Surrogate-model predictions

hexagonal Re (0001) grown on cubic YNi2 (100) / estimated r²SCAN+rVV10 / work of separation: 3.9 J/m2
trigonal PtTe2 (0001) grown on hexagonal Zr5Al3C (0001) / estimated r²SCAN+rVV10 / work of separation: 2.1 J/m2
cubic YAg (100) grown on hexagonal CuI (11-20) / estimated r²SCAN+rVV10 (remark: this method failed a lab check: work of separation) / work of separation: 1.8 J/m2
La2O3 (0001) (A-type sesquioxide type)–CuPd (110) interface / estimated r²SCAN+rVV10 (remark: this method failed a lab check: a work of adhesion's change between two substrates) / work of separation: 1.1 J/m2
MgO (001) (rock salt type)–Ce (111) interface / estimated r²SCAN+rVV10 (remark: this method failed a lab check: a work of adhesion's change between two substrates) / work of separation: 0.9 J/m2
cubic LiGa (111) grown on orthorhombic PtGe2 (110) / estimated r²SCAN+rVV10 / work of separation: 1.5 J/m2
cubic Pt (111) grown on cubic LaRu2 (111) / estimated r²SCAN+rVV10 / work of separation: 3.9 J/m2
Fm-3m YP(100) on F-43m CdTe(100) / estimated r²SCAN+rVV10 (remark: this method failed a lab check: work of separation) / work of separation: 0.6 J/m2
orthorhombic Nb2B3 (010) grown on cubic PbTe (110) / estimated r²SCAN+rVV10 (remark: this method failed a lab check: work of separation) / work of separation: 1.8 J/m2
tetragonal V3B2 (110) grown on trigonal Ti2O (01-11) / estimated r²SCAN+rVV10 / work of separation: 4.6 J/m2
cubic HoS (100) grown on cubic TbHg (100) / estimated r²SCAN+rVV10 / work of separation: 2 J/m2
Au(111) on NaCl(001) (rock salt structure) / estimated r²SCAN+rVV10 (remark: this method failed a lab check: a work of adhesion's change between two substrates) / work of separation: 0.4 J/m2